According to ML-r2SCAN, a neutral Si-site vacancy in SiGePdAu (No. 139) (Si-rich) has a defect formation enthalpy ΔHf of 0.21 eV.

According to ML-G0W0 with spin-orbit coupling, CaTe3Se4 (No. 6) has a predicted bandgap energy of 0.68 eV.